Output of a DFT surrogate (not first-principles results).

an ML model of a learned potential gives a-Si28.5Y10O40.6N20.9 a density of 3.37 g/cm³. an ML model of a learned potential predicts that amorphous Ge32S54Se14 has a density of 2.73 g/cm³. an ML model of a learned potential predicts that a-Y18.7Si14.5Sr5O61.9 has a density of 4.15 g/cm³. an ML model of a learned potential gives a-(Al0.8La0.12Y0.08)2O3 a density of 3.68 g/cm³. an ML model of a learned potential predicts that amorphous silicon-antimony-selenium (11 at.% Si, 14 at.% Sb and 75 at.% Se) has a density of 4.23 g/cm³. an ML model of a learned potential gives a-Si19.1Ta8.9Ti3.8O68.2 a density of 3.64 g/cm³. an ML model of a learned potential gives a-Si22.9Al15.9O44.7N16.5 a density of 2.70 g/cm³. an ML model of a learned potential gives amorphous gallium-germanium-tellurium (28 at.% Ga, 22 at.% Ge and 50 at.% Te) a density of 5.13 g/cm³. an ML model of a learned potential gives a-Sn14.9Si8.8Ta7.1Y1.6O67.6 a density of 4.62 g/cm³. an ML model of a learned potential predicts that a-La19.3Al9.5Si7.2Ta1.9O62.2 has a density of 5.07 g/cm³. an ML model of a learned potential gives amorphous 87SiO2·13La2O3 a density of 3.17 g/cm³. an ML model of a learned potential gives amorphous As45Mg31Al24 oxynitride with 21% N a density of 3.58 g/cm³. an ML model of a learned potential gives amorphous gallium-silicon-antimony-selenium (14 at.% Ga, 11 at.% Si, 29 at.% Sb and 46 at.% Se) a density of 4.77 g/cm³. an ML model of a learned potential gives amorphous Sb94Nb6 oxide a density of 4.43 g/cm³. an ML model of a learned potential gives amorphous Si45Mg35Al20 oxide a density of 2.58 g/cm³. an ML model of a learned potential gives amorphous Sr35Al34Si31 oxide a density of 3.31 g/cm³.